Properties predicted by machine learning for possibly hypothetical materials (not calculations).

[ML-DFT (r2SCAN)] orthorhombic FeCrB3(010) slab in Cmcm: E_vac − E_F = 4.66 eV
[ML-DFT (r2SCAN)] amorphous SiO2/HfO2 with an oxide layer of 50% B and 50% Be (remark: a learned potential made the glass; this method failed a lab check; the HfO2 is largely crystalline): threshold-voltage change (ΔV_TH) = 0.005 V
[ML-DFT (r2SCAN)] hexagonal Hf2Fe12Si3Ir13 in P63mc: K_0 = 238 GPa
[ML-r²SCAN+rVV10] monoclinic AlLa3AsO in P21/m: shear modulus μ = 25.8 GPa
[ML-r²SCAN+rVV10 with HSE06 band edges] BaTe2F10 in C2/c, interstitial Cu, in the growth that favours it most (remark: further charges may be stable): E_form (E_F at midgap) = 1.56 eV
[ML-r²SCAN+U] tetragonal InCoLiF6 in P42nm, (In_Li + Li_In) defect complex, charge: 0: energy cost of swapping two nearby atoms = 0.89 eV
[ML-DFT (r2SCAN)] hexagonal Rh3BaSb2 in P6/mmm: K_0 = 118 GPa
[ML-r²SCAN+U] DyCrTeO6 in P-31c, trigonal, Dy–Te antisite pair, charge: 0: energy cost of swapping two nearby atoms = 4.18 eV
[ML-hybrid DFT (HSE06)] Si–Se–S glass (20 at.% Si, 67 at.% Se and 13 at.% S) (remark: a learned potential made the glass): estimated band gap excluding tail states = 2.64 eV
[ML-DFT (r2SCAN)] non-crystalline Fe–Co–W–B (38 at.% Fe, 19 at.% Co, 7 at.% W and 36 at.% B) (remark: a learned potential made the glass): per-atom formation energy = -0.02 eV atom⁻¹
[ML-r²SCAN+U] orthorhombic RhFe13CrO19 in Pmm2: m_h* = 7.5 mₑ
[ML-r²SCAN+U] monoclinic PuYSr2O6 in P21/c: m_h* = 8.9 mₑ
[ML-r²SCAN+U and HSE06] monoclinic MoSr4O6 in C2/c: static dielectric constant ε_0 = 16.3
[ML-r²SCAN+D3] Si–As–Se glass (11 at.% Si, 50 at.% As and 39 at.% Se) (remark: a learned potential made the glass): estimated band gap excluding tail states = 1.66 eV
[ML-hybrid DFT (HSE06)] monoclinic YLaK2S4 in P21: ion-clamped dielectric constant = 4.36
[an ML model of the study of adsorption in HSE06 (starting from r²SCAN's structures)] trigonal Zn3BeSr2P4(0001) slab in P-3m1: adsorption energy E_ads of CO calculated with the HSE06 hybrid functional = -0.55 eV